Surrogate-model predictions

hexagonal Re(0001)/β-K2SO4(001) interface / surrogate r2SCAN+rVV10 (remark: this method failed a lab check: work of separation) / work of separation W_sep 0.51 J m-2
rhombohedral Bi(0001)/tetragonal PdSe(100) interface / surrogate r2SCAN+rVV10 (remark: this method failed a lab check: work of separation) / work of separation W_sep 0.79 J m-2
monoclinic Co2Al9(101)/SiC(111)A (F-43m) interface / surrogate r2SCAN+rVV10 (remark: this method failed a lab check: work of separation) / work of separation W_sep 4.57 J m-2
Fm-3m MgO(100) on I4/mmm Ca4Bi2O(001) / surrogate r2SCAN+rVV10 / work of separation W_sep 0.47 J m-2
orthorhombic Na2PtO2(011)/tetragonal ScVO4(101) interface / surrogate r2SCAN+rVV10 / work of separation W_sep 1.36 J m-2
hexagonal Mg(0001)/NaCl-type NdTe(100) interface / surrogate r2SCAN+rVV10 / work of separation W_sep 0.82 J m-2
perovskite LaRhO3(110)/hexagonal MoS2(0001) interface / surrogate r2SCAN+rVV10 / work of separation W_sep 0.9 J m-2
I4/mcm Pt3Ge(112) on Fm-3m Al(100) / surrogate r2SCAN+rVV10 / work of separation W_sep 3.93 J m-2
tetragonal Sn(110)/cubic Yb(110) interface / surrogate r2SCAN+rVV10 / work of separation W_sep 2.3 J m-2
1T-PdTe2(0001)/fcc Cu(100) interface / surrogate r2SCAN+rVV10 / work of separation W_sep 1.77 J m-2
cubic Fe(100)/olivine-type BeAl2O4(100) interface / surrogate r2SCAN+rVV10 (remark: this method failed a lab check: work of separation) / work of separation W_sep 1.8 J m-2
cubic HfW2(111)/cubic LaRh2(111) interface / surrogate r2SCAN+rVV10 / work of separation W_sep 5.05 J m-2
P42/mnm RuO2(101) on R-3m CaCN2(01-12) / surrogate r2SCAN+rVV10 (remark: this method failed a lab check: work of separation) / work of separation W_sep 0.96 J m-2
hexagonal Mg(10-10)/orthorhombic Sr2Si(010) interface / surrogate r2SCAN+rVV10 (remark: this method failed a lab check: work of separation) / work of separation W_sep 1.16 J m-2
Sn(100) on Nb2C(01−12) (anti-CdI2 structure) / surrogate r2SCAN+rVV10 (remark: this method has passed no lab check, and failed one on pairs that react) / work of separation W_sep 2.46 J m-2
I4/mcm Cr5B3(101) on Pm-3m LaPb3(100) / surrogate r2SCAN+rVV10 / work of separation W_sep 2.68 J m-2
cubic TaN(100)/tetragonal Cu2HgGeS4(103) interface / surrogate r2SCAN+rVV10 (remark: this method failed a lab check: work of separation) / work of separation W_sep 1.58 J m-2
orthorhombic Cu2GeTe3(010)/tetragonal Sn(100) interface / surrogate r2SCAN+rVV10 / work of separation W_sep 0.56 J m-2
R-3c Cr2O3(01-12) on Cm AlGa3N4(010) [wurtzite (11-20)] / surrogate r2SCAN+rVV10 / work of separation W_sep 3.16 J m-2
scheelite-type CaZnF4(001)/tetragonal Ba3SiO5(001) interface / surrogate r2SCAN+rVV10 / work of separation W_sep 0.95 J m-2
orthorhombic CaH2(100)/rhombohedral GaF3(10-14) interface / surrogate r2SCAN+rVV10 / work of separation W_sep 2.02 J m-2
orthorhombic Y3Ge4(001)/orthorhombic Ru5Si3(110) interface / surrogate r2SCAN+rVV10 / work of separation W_sep 3.65 J m-2
Pbam Ru5Si3(010) on Cmcm LaRh(010) / surrogate r2SCAN+rVV10 / work of separation W_sep 3.16 J m-2
hexagonal NbN(10-10)/cubic TmAu(100) interface / surrogate r2SCAN+rVV10 / work of separation W_sep 3.14 J m-2
Ia-3 La2O3(110) on Pm-3m KZnF3(110) / surrogate r2SCAN+rVV10 / work of separation W_sep 1.02 J m-2
tetragonal NiF2(100)/orthorhombic GeF2(011) interface / surrogate r2SCAN+rVV10 / work of separation W_sep 0.63 J m-2
face-centered cubic Ag(100)/rhombohedral KSmS2(0001) interface / surrogate r2SCAN+rVV10 (remark: this method failed a lab check: work of separation) / work of separation W_sep 0.25 J m-2
hexagonal Zr(10-11)/L21 Co2FeAl(110) interface / surrogate r2SCAN+rVV10 / work of separation W_sep 4.05 J m-2
cubic GaN(110)/orthorhombic GeSe(001) interface / surrogate r2SCAN+rVV10 / work of separation W_sep 1.09 J m-2
cubic BaMoO3(100)/orthorhombic V3B4(110) interface / surrogate r2SCAN+rVV10 / work of separation W_sep 3.06 J m-2
tetragonal Zr2Si(001)/L12 ThRh3(100) interface / surrogate r2SCAN+rVV10 / work of separation W_sep 6.09 J m-2
orthorhombic TaNi3(001)/tetragonal ZrH2(101) interface / surrogate r2SCAN+rVV10 / work of separation W_sep 3.14 J m-2